Rough figures, taken from calculations and perturbed at random.

For N$_{\mathrm{O}}$–W$_{\mathrm{Hf}}$ in ordered Hf$_{0.5}$Zr$_{0.5}$O$_2$ (Pc, No. 7, ordered alloy phase) (remark: a level of N_O–W_Hf may be missing), the metastable transition level above valence band (+2/+1) at the approximate HSE06 level of theory is about 0.8 eV.
The value we adopt for the approximate r²SCAN transition level above valence band (+2/0) of Al$_{\mathrm{Si}}$–Si$_{\mathrm{N}}$ in β-silicon nitride is about 1.29 eV.
The approximate r²SCAN functional places the migration barrier (within the (0 0 1) plane) for Hf migration by the interstitial mechanism in GeO2 (P42/mnm, rutile, charge +2) (remark: At the lowest form or the saddle a carrier is only weakly bound, and spreads over much of the supercell) at 2.46 eV.
Approximate HSE06 with spin–orbit coupling | the Se-doped a-Ti$_{0.50}$(Si,Ge)0.50/Si$_{0.5}$Ge$_{0.5}$ contact (wide-cell sample 3, dopant on Ge site 5 in plane 4, with 1 Ge and 3 Si neighbors) | shift of the electron barrier | -0.39 eV
The electron barrier from the first layer into the second that approximate HSE06 with spin–orbit coupling assigns to GaAs0.4375Sb0.5625/AlAs0.6875Sb0.3125 on InP(001) is about 0.25 eV.
As for a MgAl$_2$Se$_4$/MoSTe van der Waals heterostructure (remark: this method failed a lab check: barrier for holes), the hole barrier from the lower sheet into the upper with approximate r²SCAN+rVV10 with HSE06 band edges comes out at about 0.43 eV.
Note on Sn replacing Ga or In at the interface of In$_{0.5}$Ga$_{0.5}$P grown on GaAs(001) (areal density 1.56 × 10¹⁴ cm⁻²): partition energy (inside In0.5Ga0.5P less inside GaAs) with approximate HSE06 is about 0.10 eV.
Q: What is the approximate HSE06 with spin–orbit coupling electron barrier from the first layer into the second for the interface of AlAs$_{1-x}$P$_x$ (x = 0.9375) with Al$_x$Ga$_{1-x}$P (x = 0.8125) on AlP$_{0.875}$Sb$_{0.125}$(001)? A: about 0.14 eV.
Property: segregation energy from the bulk; system: a-Ni$_{0.50}$Si$_{0.50}$/Si interface model 4 with Sb_Si in plane 2 (site 2, 4 Si in the first shell); approximate r²SCAN (VASP, relaxed) value: -0.70 eV.
Here the unrelaxed work of separation for a film of largely disordered SrW on a-HfO$_2$, with 4.5 O/nm² at the interface (remark: a learned potential made the glass) is given by approximate r²SCAN as about 3.6 J/m².
The value we adopt for the approximate HSE06 transition level below conduction band (+1/-1) of Be$_{\mathrm{Ga}}$–V$_{\mathrm{O}}$ in monoclinic gallium(III) oxide is 0.43 eV.
As for monoclinic TaSe$_3$(10$\bar{1}$) on rhombohedral LaSb$_5$O$_{12}$(10$\bar{1}$1) (remark: this method failed a lab check: a barrier's change between two metals on one substrate), the hole barrier with approximate r²SCAN+rVV10 with HSE06 band edges comes out at about 1.24 eV.
For the migration barrier (in all three dimensions) of interstitial Ge (Ge$_{\mathrm{i}}$) diffusion in aluminum arsenide (F$\bar{4}$3m, No. 216, zinc-blende, neutral charge state), approximate r²SCAN yields about 0.67 eV.
The entry for a (10-13) grain boundary in Ru with O in hole 1 and O in hole 2 and O for its tight atom records the approximate r²SCAN (VASP, on a learned potential's structure, cutoff ev: 450, mesh ang: 32, semicore: True) segregation energy per defect as -1.1 eV.
Here the migration barrier (within the (0 0 1) plane) for interstitial Ru (Ru$_{\mathrm{i}}$) diffusion in lanthana (P$\bar{3}$m1, No. 164, hexagonal, 1+ charge state, unpaired electrons: 1) is given by approximate r²SCAN as 1.81 eV.
Density functional theory with approximate r²SCAN puts the migration barrier (in all three dimensions) for V$_{\mathrm{As}}$-mediated S$_{\mathrm{As}}$ diffusion in aluminum arsenide (F$\bar{4}$3m, No. 216, zinc-blende, 2+ charge state) (remark: The guest and the vacancy have formal charges of one sign, so they may repel, and be kept together only by the definition) at 2.19 eV.
